Surrogate-model predictions

ML-estimated r2SCAN+rVV10 gives the hexagonal Zr3Al3C5(0001)/cubic ZnAl2O4(111) interface (remark: this method failed a lab check: work of separation) a work of separation of 2.35 J/m².
ML-estimated r2SCAN+rVV10 gives the cubic LaRu2(100)/tetragonal Ta2Se(001) interface a work of separation of 1.44 J/m².
ML-estimated r2SCAN+rVV10 gives the tetragonal Ir3Si(001)/fcc Pb(111) interface a work of separation of 3.02 J/m².
ML-estimated r2SCAN+rVV10 predicts that the hexagonal Nb3Se4(10-10)/monoclinic ZrTe3(001) interface has a work of separation of 0.93 J/m².
ML-estimated r2SCAN+rVV10 predicts that CuZn(110) on LaPO4(010) (monazite structure) (remark: this method failed a lab check: a work of adhesion's change between two substrates) has a work of separation of 0.51 J/m².
ML-estimated r2SCAN+rVV10 predicts that the B2 ErMg(110)/C15 ZrW2(111) interface has a work of separation of 3.59 J/m².
ML-estimated r2SCAN+rVV10 predicts that Ce(111)/WSi-terminated W5Si3-structured W5Si3(110) (remark: this method has passed no lab check, and failed one on pairs that react) has a work of separation of 3.5 J/m².
ML-estimated r2SCAN+rVV10 predicts that the rock-salt InTe(111)/hexagonal WC(10-11) interface has a work of separation of 2.05 J/m².
ML-estimated r2SCAN+rVV10 predicts that the L12 ScRh3(100)/tetragonal BaTe3(001) interface (remark: this method failed a lab check: work of separation) has a work of separation of 2.5 J/m².
ML-estimated r2SCAN+rVV10 gives Pm-3m Fe4N(100) on R-3c AlF3(11-20) (remark: this method failed a lab check: work of separation) a work of separation of 0.93 J/m².
ML-estimated r2SCAN+rVV10 gives the fcc Pt(100)/pyrochlore La2Sn2O7(100) interface (remark: this method failed a lab check: work of separation) a work of separation of 1.37 J/m².
ML-estimated r2SCAN+rVV10 gives I4/mcm Ta2Ni(110) on I4/mcm CoSn2(101) a work of separation of 3.54 J/m².
ML-estimated r2SCAN+rVV10 predicts that the rhombohedral BaTiF6(10-10)/vacancy-ordered double perovskite Cs2ZrCl6(100) interface has a work of separation of 0.33 J/m².
ML-estimated r2SCAN+rVV10 predicts that I4/mmm ZrH2(101) on Fm-3m LaS(100) has a work of separation of 1.2 J/m².
ML-estimated r2SCAN+rVV10 gives the cubic LuPd(110)/bcc Li(110) interface a work of separation of 1.61 J/m².
ML-estimated r2SCAN+rVV10 gives P21212 Pd7Se4(110) on Pnnm FeAs2(001) (remark: this method failed a lab check: work of separation) a work of separation of 2.3 J/m².
ML-estimated r2SCAN+rVV10 predicts that the orthorhombic NiGe(101)/tetragonal Dy2O2Te(103) interface (remark: this method failed a lab check: work of separation) has a work of separation of 1.25 J/m².
ML-estimated r2SCAN+rVV10 predicts that the hexagonal YCu5(10-10)/GaSe(0001) [P6_3/mmc] interface (remark: this method failed a lab check: work of separation) has a work of separation of 0.78 J/m².
ML-estimated r2SCAN+rVV10 predicts that P-6m2 LiPd(0001) on P63/mmc Zr(0001) has a work of separation of 4.18 J/m².
ML-estimated r2SCAN+rVV10 gives Fd-3m HfW2(110) on Pm-3m NbRh3(110) a work of separation of 6.15 J/m².
ML-estimated r2SCAN+rVV10 gives the cubic CdTe(110)/cubic AgCl(100) interface a work of separation of 0.45 J/m².
ML-estimated r2SCAN+rVV10 predicts that Pmmn RuB2(001) on F-43m ZnS(110) (remark: this method failed a lab check: work of separation) has a work of separation of 1.48 J/m².
ML-estimated r2SCAN+rVV10 predicts that P-6m2 TaN(10-10) on I41/amd YSi2(001) has a work of separation of 1.35 J/m².
ML-estimated r2SCAN+rVV10 gives Mo(110)/cubic perovskite-structured KTaO3(110) (remark: this method failed a lab check: a work of adhesion's change between two substrates) a work of separation of 1.59 J/m².